{"compound": "(0 1 0)-oriented B2 Ca1 O6 Te1 surface", "space_group": "Cc", "method": "ML-r2SCAN", "valence band maximum below the vacuum level [eV]": 6.72}
{"compound": "(0 1 0)-oriented double perovskite Sr2NdSbO6 surface", "method": "ML-r2SCAN", "remark": "4f levels left out", "valence band maximum below the vacuum level [eV]": 5.54}
{"compound": "(0 1 0)-oriented Fe2 Ga2 Mn1 O12 Sr5 surface", "space_group": "Amm2", "method": "ML-r²SCAN+U", "valence band maximum below the vacuum level [eV]": 4.04}
{"compound": "C4H5N5O4", "space_group": "Pc", "system": "(110) surface", "method": "ML-r²SCAN+rVV10", "valence band maximum below the vacuum level [eV]": 6.54}
{"compound": "FrRbTe", "space_group": "Pnma", "system": "(010) surface", "method": "ML-r²SCAN+rVV10", "valence band maximum below the vacuum level [eV]": 3.29}
{"compound": "(0 1 1)-oriented In1 P1 S2 Zn2 surface", "space_group": "Pca21", "method": "ML-r²SCAN+rVV10", "valence band maximum below the vacuum level [eV]": 5.95}
{"compound": "(1 0 0)-oriented Dy1 K3 O3 surface", "space_group": "I-43m", "method": "ML-r2SCAN", "remark": "4f levels left out", "valence band maximum below the vacuum level [eV]": 2.61}
{"compound": "(0 0 1)-oriented Ag2 S4 Tl2 Zr1 surface", "space_group": "C2/m", "method": "ML-r2SCAN", "valence band maximum below the vacuum level [eV]": 4.12}
{"compound": "(0 1 0)-oriented O4 Pb1 Zr1 surface", "space_group": "P2/c", "method": "ML-r2SCAN", "valence band maximum below the vacuum level [eV]": 7.23}
{"compound": "LiAl2SbS2", "space_group": "P21/m", "system": "(20-1) surface", "method": "ML-r2SCAN", "valence band maximum below the vacuum level [eV]": 5.02}
{"compound": "(1 0 -4)-oriented Mg1 O7 Sb2 Sr1 surface", "space_group": "P21/c", "method": "ML-r2SCAN", "valence band maximum below the vacuum level [eV]": 6.26}
{"compound": "(0 1 0)-oriented Li3 Se4 V1 surface", "space_group": "C2/c", "method": "ML-r²SCAN+rVV10", "valence band maximum below the vacuum level [eV]": 5.75}
{"compound": "(1 0 0)-oriented Mg2 Pd3 Sb3 Ta1 surface", "space_group": "Cc", "method": "ML-r2SCAN", "valence band maximum below the vacuum level [eV]": 4.17}
{"compound": "Sr2ThO4", "space_group": "R-3m", "system": "(0001) surface", "method": "ML-r2SCAN", "valence band maximum below the vacuum level [eV]": 4.92}
{"compound": "K3ScIn2O6", "space_group": "C2/m", "system": "(001) surface", "method": "ML-r2SCAN", "valence band maximum below the vacuum level [eV]": 1.60}
{"compound": "GeTeSe", "space_group": "P1", "system": "(001) surface", "method": "ML-r2SCAN", "valence band maximum below the vacuum level [eV]": 5.36}